Rough figures, taken from calculations and perturbed at random.

For the interface of Ge on Si(111), the approximate r2SCAN meta-GGA valence band offset (Ge less Si) is 0.95 eV.
Q: What is the approximate HSE06 hybrid DFT binding energy (positive if they attract) (N_O(+2) + v_O(+2) → N_O–v_O(+4)) for N on O's site next to a vacancy of O in rutile GeO2 (P42/mnm) (remark: N_O–v_O(+4) may not be converged)? A: -0.1 eV.
Using approximate HSE06 hybrid DFT, we find that the binding energy (positive if they attract) (Fermi level at mid-gap) for a Sr_{Hf}-V_{O} pair in HfZrO₄ (Pc, compositionally ordered alloy) is about 1.9 eV.
Turning to a B_{Si}-Oᵢ pair in beta-Si₃N₄ (remark: B_Si–O_i(0) can rearrange into a lower defect; B_Si–O_i can rearrange into a lower defect), the approximate HSE06 hybrid DFT binding energy (positive if they attract) (between neutral defects) amounts to about 0.77 eV.
For Co alloyed with Tl (T = 700 K), the approximate r2SCAN meta-GGA segregation energy at the deepest site is -1.8 eV.
Based on approximate HSE06 hybrid DFT, the metastable transition level below conduction band (+2/+1) for a vacancy of O next to interstitial H in α-quartz GeO2 (P3121) is estimated at about 4.0 eV.
According to approximate r2SCAN+rVV10 with HSE06 band edges, the conduction offset (film less substrate) for trigonal CdAs₂O₆(10-12) on Ruddlesden-Popper Ba₂ZrS₄(001) equals about 0.89 eV.
We consider Al-doped a-Ti₀.₅₀Si₀.₅₀/Si contact sample 7 (dopant on Si site 3, layer 2, coordination: 1 Ti + 4 Si), for which the approximate HSE06 with spin–orbit coupling segregation energy from the bulk is about -1.33 eV.
